Estimated by a model fitted to DFT

ML-estimated HSE06 run on monoclinic HfO2, vacancy of O next to interstitial Na (remark: shallow levels aren't counted) finished: transition level for 0/-1 relative to the VBM = 5.18 eV